## (0001)-oriented DyCrTeO6 surface (P-31c, trigonal), from the bulk band edges
ML-r2SCAN+U results
remark: 4f levels left out
ionization potential: 5.7 eV

## (210)-oriented TaOsSb surface (F-43m, cubic), from the bulk band edges
ML-r²SCAN results
ionization potential: 4.5 eV

## (11-20)-oriented BiInO3 surface (R3c, rhombohedral), from the bulk band edges
ML-HSE06 results
ionization potential: 7.1 eV

## (10-13)-oriented Ba3CaNb2O9 surface (P-3m1, trigonal), from the bulk band edges
ML-r²SCAN results
ionization potential: 5.4 eV

## Na3AlSn5H7Ir (P21), (101) surface, from the bulk band edges
ML-r²SCAN results
ionization potential: 4.2 eV

## (101)-oriented Ba2SrGa2O6 surface (I4/mmm, tetragonal), from the bulk band edges
ML-r²SCAN results
ionization potential: 4.5 eV

## (001)-oriented La2CaO4 surface (P42/ncm, tetragonal), from the bulk band edges
ML-r2SCAN+U results
ionization potential: 4.6 eV

## (01-18)-oriented α-GaF3 surface, from the bulk band edges
ML-HSE06 results
ionization potential: 12.1 eV

## YLaO3 (Cmcm), (010) surface, from the bulk band edges
ML-HSE06 results
ionization potential: 5.5 eV

## (0001)-oriented MoSeS surface (P-3m1, trigonal), from the bulk band edges
ML-r2SCAN+rVV10 results
ionization potential: 5.3 eV

## Hg2CaIn2P4 (Ima2), (010) surface, from the bulk band edges
ML-r2SCAN+rVV10 results
ionization potential: 4.9 eV

## (20-1)-oriented CsTiCl3 surface (C2/m, monoclinic), from the bulk band edges
ML-HSE06 results
ionization potential: 4.1 eV

## (112)-oriented SnPdF4 surface (I4/mcm, tetragonal), from the bulk band edges
ML-r²SCAN results
ionization potential: 6.3 eV

## (102)-oriented BaAsS2 surface (C2, monoclinic), from the bulk band edges
ML-r2SCAN+rVV10 results
ionization potential: 4.7 eV

## (10-10)-oriented ZnO surface (P63mc, hexagonal), from the bulk band edges
ML-HSE06 results
ionization potential: 7.0 eV

## Tm2O2Te (I4/mmm), (101) surface, from the bulk band edges
ML-r²SCAN results
remark: 4f levels left out
ionization potential: 3.5 eV

## CaSi(VO4)2 (C2/m), (113) surface, from the bulk band edges
ML-HSE06 results
ionization potential: 9.0 eV

## (001)-oriented K2Li2HfS4 surface (C2/m, monoclinic), from the bulk band edges
ML-HSE06 results
ionization potential: 2.9 eV

## (201)-oriented Cu2ZnUTe3Se surface (Cm, monoclinic), from the bulk band edges
ML-HSE06 results
ionization potential: 5.5 eV

## AgAsSe (Pbca), (010) surface, from the bulk band edges
ML-HSE06 results
ionization potential: 5.2 eV

## (012)-oriented BaCaGe surface (Pnma, orthorhombic), from the bulk band edges
ML-r²SCAN results
ionization potential: 2.5 eV

## (11-1)-oriented BiMgTaO5 surface (P21/c, monoclinic), from the bulk band edges
ML-HSE06 results
ionization potential: 7.7 eV

## LaTaO4 (P2/c), (010) surface, from the bulk band edges
ML-HSE06 results
ionization potential: 8.1 eV

## (10-1)-oriented Rb3GaS3 surface (C2/c, monoclinic), from the bulk band edges
ML-HSE06 results
ionization potential: 4.3 eV